# ML estimates for known or invented materials (not calculations)

[ML-DFT (r2SCAN)] Mg6Os5Ag (space group Cmmm, No. 65): CIE 1976 lightness = 82
[ML-r²SCAN+rVV10] Sr6LiN (space group C2/m, No. 12): CIE 1976 lightness = 74